Estimated by a model fitted to DFT

{"compound": "2H-tungsten diselenide", "space_group": "P63/mmc, hexagonal", "system": "titanium–titanium complex (Ti_W–Ti_W)", "method": "surrogate HSE06", "pairing energy (positive = bound) for neutral defects [eV]": 0.11}
{"compound": "diamond cubic silicon", "space_group": "Fd-3m, cubic", "system": "phosphorus–cobalt complex (P_Si–Co_i)", "method": "ML-HSE06", "pairing energy (positive = bound) for P_Si^+1 + Co_i^0 -> (P_Si-Co_i)^+1 [eV]": -0.05}
{"compound": "sapphire (aluminum oxide)", "system": "carbon–beryllium complex (C_O–Be_i)", "method": "ML-HSE06", "pairing energy (positive = bound) for neutral defects [eV]": 6.88}
{"compound": "beta-gallium(III) oxide", "system": "chlorine–tellurium complex (Cl_O–Te_O)", "method": "ML-estimated HSE06", "remark": "shallow levels aren't counted", "(+3/+1) charge transition level above the VBM [eV]": 1.37}
{"compound": "zirconium orthosilicate (ZrSiO4)", "space_group": "I41/amd, tetragonal", "system": "rhenium–antimony complex (Re_Si–Sb_Zr)", "method": "estimated HSE06", "remark": "shallow levels aren't counted", "(0/-1) charge transition level above the VBM [eV]": 4.61}
{"compound": "SiC", "space_group": "P63mc", "system": "In migration by the vacancy mechanism, 4H, on Si's site, paired with a vacancy of Si, charge -1", "method": "surrogate HSE06", "migration barrier [eV]": 5.26}
{"compound": "zinc-blende SiGe", "space_group": "F-43m", "system": "B on Si's site next to C on Ge's site, an ordered alloy", "method": "surrogate HSE06", "pairing energy (positive = bound) for neutral defects [eV]": -0.48}
{"compound": "beta-silicon nitride", "system": "lanthanum–tin complex (La_Si–Sn_Si)", "method": "ML-estimated HSE06", "remark": "shallow levels aren't counted", "(0/-1) charge transition level above the VBM [eV]": 1.41}
{"compound": "C", "space_group": "Fd-3m", "system": "As on C's site next to interstitial Na", "method": "surrogate HSE06", "pairing energy (positive = bound) for As_C^0 + Na_i^+1 -> (As_C-Na_i)^+1 [eV]": 0.37}
{"compound": "alpha-quartz SiO2", "space_group": "P3221", "system": "Na on Si's site next to Nb on Si's site", "method": "ML-estimated HSE06", "remark": "shallow levels aren't counted", "(+2/+1) charge transition level above the VBM [eV]": 0.59}
{"compound": "baddeleyite (zirconium dioxide)", "system": "titanium–tungsten complex (Ti_Zr–W_Zr)", "method": "surrogate HSE06", "pairing energy (positive = bound) for Ti_Zr^+1 + W_Zr^+2 -> (Ti_Zr-W_Zr)^+3 [eV]": -0.04}
{"compound": "monoclinic HfO2", "space_group": "P21/c", "system": "Lu on Hf's site next to interstitial Cr", "method": "ML-predicted HSE06", "remark": "shallow levels aren't counted", "(-2/-3) charge transition level above the VBM [eV]": 5.67}
{"compound": "cubic boron arsenide", "system": "sodium–nitrogen complex (Na_B–N_i)", "method": "estimated HSE06", "remark": "shallow levels aren't counted", "(0/-1) charge transition level above the VBM [eV]": 0.64}
{"compound": "LiTaO3", "space_group": "R3c", "system": "Hf migration by the interstitial mechanism, rhombohedral, charge +4", "method": "ML-r2SCAN", "migration barrier [eV]": 3.36}
{"compound": "BeO", "space_group": "P63mc", "system": "Sb migration by the interstitial mechanism, wurtzite, charge +1", "method": "surrogate r2SCAN", "migration barrier [eV]": 1.44}
{"compound": "2H-aluminum nitride", "system": "arsenic–nitrogen complex (As_Al–N_i)", "method": "ML-estimated HSE06", "pairing energy (positive = bound) for neutral defects [eV]": 2.24}